Machine-learning estimates, not calculations

| formula | symmetry | system | theory | binding energy E$_{b}$ (> 0 is attractive) for N$_\text{Ge}$[-] + Na$_\text{i}$[+] -> (N$_\text{Ge}$–Na$_\text{i}$)[0] [eV] |
|---|---|---|---|---|
| diamond-cubic Ge | Fd-3m | N on Ge's site next to interstitial Na | surrogate HSE06 | 0.91 |